C$_{19}$H$_{15}$NO$_{3}$S [P$\bar{1}$, no. 2] by ML-HSE => estimated E$_{gap}$ 3.5 eV
Pd$_{2}$Bi$_{2}$O$_{7}$ [C2/m, no. 12] by ML-HSE => estimated E$_{gap}$ 1.1 eV
AgSc$_{5}$Te$_{8}$ [F$\bar{4}$3m, no. 216] by ML-HSE => estimated E$_{gap}$ 1.4 eV
Ba$_{4}$Ti$_{6}$Be$_{2}$Ga$_{2}$Pt [C2/m, no. 12] by ML-HSE => estimated E$_{gap}$ 0.0 eV
CaMgV$_{2}$Mo$_{3}$F$_{32}$ [P$\bar{1}$, no. 2] by ML-HSE => estimated E$_{gap}$ 4.3 eV
Rb2S [P63/mmc] by ML-HSE06+D3 => estimated E$_{gap}$ 3.0 eV
Lu$_{4}$Cr$_{4}$SeS$_{3}$O$_{24}$ [P$\bar{3}$1c, no. 163] by ML-HSE => estimated E$_{gap}$ 4.0 eV
SrB$_{2}$O$_{3}$F$_{2}$ [P31m, no. 157] by ML-G0W0 with spin-orbit coupling => estimated E$_{gap}$ 10.7 eV
Ga$_{3}$Se$_{4}$ [Fd$\bar{3}$m, no. 227] by ML-HSE => estimated E$_{gap}$ 0.0 eV
PrBiHf$_{2}$S$_{7}$ [Ima2, no. 46] by ML-HSE (remark: 4f levels left out) => estimated E$_{gap}$ 2.1 eV
Lu2Si2O7 [P41212] by ML-HSE => estimated E$_{gap}$ 6.8 eV
InSb$_{7}$(PO$_{4}$)$_{8}$ [Cm, no. 8] by ML-HSE => estimated E$_{gap}$ 4.4 eV
Ca$_{2}$CdZn$_{2}$Se$_{5}$ [I$\bar{4}$m2, no. 119] by ML-HSE => estimated E$_{gap}$ 2.3 eV
CaNi$_{2}$P$_{2}$ [I4/mmm, no. 139] by ML-HSE => estimated E$_{gap}$ 0.0 eV
Ti3Cu2Ge2Te7 [P31] by ML-HSE => estimated E$_{gap}$ 0.4 eV
KTlPbO$_{3}$ [P2$_{1}$/m, no. 11] by ML-HSE => estimated E$_{gap}$ 2.0 eV